Formula	Symmetry	Case	Functional	Remark	Ionization energy [eV]
ThCrAsO$_6$	No. 163	(10$\bar{1}$2) face	ML-r2SCAN+U	-	5.42
AlHg$_2$NaS$_4$	No. 121	(0 0 1) face	ML-r²SCAN	-	6.07
FeVO4	Cc	(110) surface	ML-r²SCAN	-	7.63
SrBa$_6$O$_7$	No. 148	(0001) face	ML-r²SCAN	-	2.87
Gd3DyTa12O36	Cm	(010) surface	ML-r²SCAN	4f levels left out	6.75
BaSiTeO$_6$	No. 149	(0001) face	ML-r²SCAN	-	3.89
Mo$_2$TeSe$_3$	No. 187	(10$\bar{1}$0) face	ML-r2SCAN+rVV10	-	4.96
Ga$_2$LiPS$_2$	No. 119	(0 0 1) face	ML-r2SCAN+rVV10	-	4.13
monoclinic ZnPdGa2Te5 (11-2) surface	P2_1, monoclinic	-	ML-r2SCAN+rVV10	-	5.22
mariinskite (beryllium chromite)	-	(0 2 1) face	ML-r²SCAN	-	5.14
V$_2$CeO$_7$	No. 205	(1 0 0) face	ML-r2SCAN+U	-	8.66
SnCoF$_4$	No. 15	(1 0 0) face	ML-r2SCAN+U	-	5.60
LaN	P63mc	(11-20) surface	ML-r2SCAN+rVV10	-	2.40
rubidium metaphosphate (RbPO$_3$)	No. 57	(1 2 0) face	ML-r2SCAN+rVV10	-	6.35
HfCa$_2$H$_8$	No. 44	(0 1 0) face	ML-r²SCAN	-	5.56
AlSeI	I41/a	(121) surface	ML-r²SCAN	-	6.37